Machine-learning estimates, not calculations

Crystal; Symmetry; System; Method; Remark; Result
SiGe, ordered as zinc blende (the real alloy is random); -; Al on Si's site next to Zr on Ge's site; ML-predicted HSE06; -; fixed-charge binding energy (q = -1) -0.05 eV
2H-WS2; P63/mmc; nearest-neighbour configuration of one Fe atom in place of a host W atom and one Mo atom in place of a host W atom; surrogate HSE06; -; binding energy (positive if they attract) (Fe_W(0) + Mo_W(0) → Fe_W–Mo_W(0)) -0.12 eV
monoclinic HfO2; -; Cd_Hf-Mg_Hf complex; ML-HSE06; -; binding energy when E_F lies at mid-gap -0.69 eV
c-In2O3; -; first-neighbour pair formed by an interstitial Na atom and the W-on-In substitution; surrogate HSE06; shallow levels aren't counted; position of the +3/+2 level above the VBM 2.56 eV
zinc-blende InP; -; complex of Ga replacing an In atom and a Li atom occupying an In site; estimated HSE06; -; Fermi-level-dependent binding energy at the conduction band's bottom -0.03 eV
zinc-blende GaSb; -; V_Sb-Cl_i complex; ML-estimated HSE06; shallow levels aren't counted; ε(0/-1) measured down from the conduction band edge 0.15 eV
C; Fd-3m; iron hopping via vacancies, diamond-cubic, on C's site, paired with a vacancy of C, charge +1; estimated HSE06; -; migration energy 7.94 eV
sinoite (Si2N2O); -; Co interstitial beside C in place of one Si atom; ML-HSE06; shallow levels aren't counted; -1/-2 charge-state transition energy above the VBM 6.2 eV
SrTiO3; I4/mcm; Ni_i carrying total charge +3, tetragonal; surrogate r2SCAN; -; migration barrier 2.15 eV
wurtzite GaN; P63mc; interstitial O next to interstitial vanadium (V, which isn't a vacancy); ML-hybrid DFT (HSE06); shallow levels aren't counted; transition level above valence band (+2/+1) 1.2 eV
Hf0.5Zr0.5O2 in hafnia's polar orthorhombic form, with Hf and Zr in alternate (001) planes; -; Cd substituting for Hf immediately neighbouring the Mn-on-Zr substitution; ML-HSE06; -; binding energy of the pair in charge state -3 -0.06 eV
monoclinic ZrO2; -; calcium atom occupying a zirconium site next to iodine substituting for oxygen; ML-predicted HSE06; -; binding energy (positive if they attract) (Fermi level at the conduction band's bottom) 0.53 eV
wurtzite AlN; P63mc; nearest-neighbour configuration of a vacant N site and a single Na atom replacing Al; estimated HSE06; -; association energy for Na_Al(-1) + v_N(+1) → Na_Al–v_N(0) 3.02 eV
α-Al2O3; -; I_O-Y_Al pair; ML-HSE06; shallow levels aren't counted; energy of the +1/-1 transition below the conduction band bottom 0.81 eV
bixbyite Y2O3; -; C_O-Zr_Y pair; ML-predicted HSE06; shallow levels aren't counted; 0/-1 thermodynamic level (from VBM) 3.42 eV
CuAu-I ordered InGaAs2; P-4m2; nearest-neighbour pair of the N_As substitutional defect and a vacancy left by a missing Ga atom, an ordered alloy; ML-predicted HSE06; -; binding energy, neutral complex from neutral partners 0.33 eV